A fitted model's guesses for real and hypothetical materials

[ML-r²SCAN] Nb2AuMg (I4/mmm): optical dielectric constant (imaginary part, 633 nm) = 20.5
[ML-r²SCAN] YMg9Sn9Rh3W6 (P-62m): optical dielectric constant (imaginary part, 633 nm) = 20.5
[ML-r²SCAN] HfTaAuMg (Amm2): optical dielectric constant (imaginary part, 633 nm) = 21.2
[ML-r²SCAN] LaNiGe2 (R-3m): optical dielectric constant (imaginary part, 633 nm) = 16.5
[ML-r²SCAN] V5Al3 (I4/mmm): optical dielectric constant (imaginary part, 633 nm) = 25.1
[ML-r²SCAN] Sr2PdGa6 (P42/mnm): optical dielectric constant (imaginary part, 633 nm) = 23.5
[ML-r²SCAN] TaVAl (Imma): optical dielectric constant (imaginary part, 633 nm) = 25.8
[ML-r²SCAN] Sc2Pd3Ga (P63/mmc): optical dielectric constant (imaginary part, 633 nm) = 20.2
[ML-r²SCAN] YCoP (P63/mmc): optical dielectric constant (imaginary part, 633 nm) = 11.1
[ML-r²SCAN] Sr4Ca3Mg (P4/mmm): optical dielectric constant (imaginary part, 633 nm) = 4.6
[ML-r²SCAN] Ca4Al3Si (Pmm2): optical dielectric constant (imaginary part, 633 nm) = 15.0
[ML-r²SCAN] EuTi2Ge2 (I4/mmm): optical dielectric constant (imaginary part, 633 nm) = 17.5
[ML-r²SCAN] Mg5IrIn2 (I4/mmm): optical dielectric constant (imaginary part, 633 nm) = 19.2
[ML-r²SCAN] La2NiAu3 (Pmm2): optical dielectric constant (imaginary part, 633 nm) = 13.6
[ML-r²SCAN] η-carbide Mo6Co6C: optical dielectric constant (imaginary part, 633 nm) = 32.3
[ML-r²SCAN] Ni2InGe (P63/mmc): optical dielectric constant (imaginary part, 633 nm) = 16.9
[ML-r²SCAN] Bi12ScO20 (I23): optical dielectric constant (imaginary part, 633 nm) = 0.7
[ML-r²SCAN] La2Rh2In3 (C2/m): optical dielectric constant (imaginary part, 633 nm) = 18.4
[ML-r²SCAN] LaRh2Tl2 (I4/mmm): optical dielectric constant (imaginary part, 633 nm) = 18.8
[ML-r²SCAN] WFe2Be (Fm-3m): optical dielectric constant (imaginary part, 633 nm) = 26.3
[ML-r²SCAN] ScHf2Ge2 (P4/mbm): optical dielectric constant (imaginary part, 633 nm) = 18.2
[ML-r²SCAN] MgVPdZn (F-43m): optical dielectric constant (imaginary part, 633 nm) = 18.8
[ML-r²SCAN] Zr8Sc3ZnCu (P-62m): optical dielectric constant (imaginary part, 633 nm) = 23.8
[ML-r²SCAN] Ba3Ni4Ge4 (C2/c): optical dielectric constant (imaginary part, 633 nm) = 12.5
[ML-r²SCAN] Zr4MoZn3 (P4/mmm): optical dielectric constant (imaginary part, 633 nm) = 21.6
[ML-r²SCAN] Au2InGa6 (Cmm2): optical dielectric constant (imaginary part, 633 nm) = 31.8
[ML-r2SCAN+rVV10] Ti2IrS6 (C2/m): optical dielectric constant (imaginary part, 633 nm) = 6.5
[ML-r²SCAN] Ca2Ru5Ge9 (I4/mmm): optical dielectric constant (imaginary part, 633 nm) = 17.2
[ML-r2SCAN+rVV10] YSbSe4 (C2/m): optical dielectric constant (imaginary part, 633 nm) = 4.0
[ML-r²SCAN] Ba2SiSe (R-3m): optical dielectric constant (imaginary part, 633 nm) = 4.0
[ML-r²SCAN] Ca3RuC4 (C2/m): optical dielectric constant (imaginary part, 633 nm) = 10.1
[ML-r²SCAN] La3CuPd2 (Cmmm): optical dielectric constant (imaginary part, 633 nm) = 17.2